Within an ML model of a calculation of effective masses (r2SCAN on HSE06's structure, without spin-orbit coupling), Hf3SnO8 (P-4m2) is found to have an average hole effective mass of 2.7 m0.

Within ML-r2SCAN+rVV10, C2H6K2S6 (P21/c) is found to have a hole mass of 5 m0.

CsNaBeCl4 (P21/m) was studied in ML-r2SCAN+rVV10, where its hole mass equals 2.2 m0.

Within ML-r2SCAN+U, Ga3TiO6 (C2) is found to have a hole mass of 10 m0.

Within ML-r²SCAN, LaSc(PaO4)2 (P-3m1) is found to have a hole mass of 1.5 m0.

TlCaScCl6 (P-31c) was studied in ML-r2SCAN+rVV10, where its hole mass equals 0.9 m0.

C12H12N2O3P (P-1) was studied in ML-r2SCAN+rVV10, where its hole mass equals 9 m0.

CuErS2 (C2/m) was studied in ML-r²SCAN, where its hole mass equals 0.9 m0.